The following values are all machine-learning estimates of the named functional's results, rather than calculations or measurements. Some random noise has been added.

In this work, the segregation energy per dopant atom for the a-SiO<sub>1.22</sub>N<sub>0.52</sub>/SiGe(001) interface with the oxygen interstitial (remark: an idealized interface; a learned potential made the glass) at the ML-r2SCAN level is about -2.0 eV.
ML-r2SCAN puts the bulk-to-interface transfer energy (dopant energy at the best interface site minus that in the semiconductor) for interstitial palladium at the junction of gadolinium (hcp) and SiGe(110) (remark: an idealized interface) at -2.9 eV.
The table lists the ML-HSE06 binding energy (positive if they attract) (between neutral defects) for the Ru$_{Si}$-C$_{Ge}$ associate in zinc blende SiGe (F-43m, ordered alloy phase) as about 0.68 eV.
For molybdenum ditelluride monolayer with one silver atom adsorbed on the sheet sitting right next to sulfur on the Mo sublattice, ML-HSE06 gives the pair stabilization energy (energy saved by combining two neutral defects into a neutral complex) as 1.5 eV.
For the copper(001)/FeSi-structured cobalt monosilicide (110) stack with nitrogen at a coverage of 1/3 ML between the layers (remark: this method has passed no lab check, and failed one on pairs that react), the work of separation (relaxed, with the impurity staying on whichever surface gives the lower energy) expected from ML-r2SCAN+rVV10 is about 2.5 J m-2.
Entry for magnesium occupying one Si site located at the silicon(111)/CaAl<sub>2</sub> (relaxed from COD 1010450) boundary (remark: an idealized interface): ML-r2SCAN interfacial segregation energy = about -1.96 eV.
The ML-r2SCAN number for the segregation energy (energy change on moving the dopant from inside the semiconductor to its most stable interface site) of an extra zirconium atom between lattice sites at the interface between nickel monosilicide and SiGe(001) (remark: an idealized interface) is -2.97 eV.
Going by ML-r2SCAN, the relaxed work of separation (impurity left on the energetically preferred surface) for scandium(0001) bonded to ζ-Fe2N-structured ditungsten carbide (111) with hydrogen at 1.07 monolayer coverage in between (remark: not checked against measurements) should be 2.8 J m-2.
If ML-HSE06 is used for interstitial O next to interstitial Sc in HfSiO4 (I41/amd), the resulting E_bind for neutral pair from neutral constituents (positive if bound) is 5.3 eV.
ML-r2SCAN predicts the interface segregation energy (lowest-energy interface site minus semiconductor bulk site) for the Ti<sub>3</sub>Au/silicon(001) heterointerface hosting the tantalum interstitial (remark: an idealized interface) to be -2.5 eV.
The binding energy E_b for neutral defects (isolated defects minus complex) for Sb on Ge's site next to interstitial Ru in diamond-cubic Ge (Fd-3m), according to ML-HSE06, is about 0.7 eV.
This section concerns Cr on Si's site next to Hf on Si's site in zinc-blende SiGe (F-43m, an ordered alloy), whose binding energy (positive if they attract) (between neutral defects) in ML-HSE06 is 0.2 eV.
Using ML-r2SCAN, we find that the relaxed work of separation for the nickel(001)/titanium dioxide (110) (rutile type) boundary decorated with 14.4 carbon atoms per square nanometre (remark: not checked against measurements) is about 0.5 J m-2.
Based on ML-r2SCAN, the bulk-to-interface transfer energy (dopant energy at the best interface site minus that in the semiconductor) for the P_Si substitutional defect in the interfacial region of Lu<sub>3</sub>Si<sub>5</sub> (AlB2 type with ordered vacancies)/silicon(111) (remark: an idealized interface) is estimated at about -0.4 eV.
Here the association energy for neutral defects (> 0 is attractive) for the W(Hf)–V(Zr) pair in ordered Hf0.5Zr0.5O2 (Pc, chemically ordered alloy) is given by ML-HSE06 as 2.5 eV.
At the ML-r2SCAN level, the work of separation (relaxed separated slabs minus the joined interface, per unit area, with the impurity on its preferred side) for the interface between copper(111) and BaO-terminated cubic perovskite-structured barium zirconate (001) containing an amount of carbon equivalent to 0.70 ML (remark: not checked against measurements) is 1.01 J m-2.
Using ML-HSE06, we find that the binding energy of the complex (neutral defects, positive means attraction) for a pair made of substitutional H and substitutional Re in silicon-I is 2.3 eV.
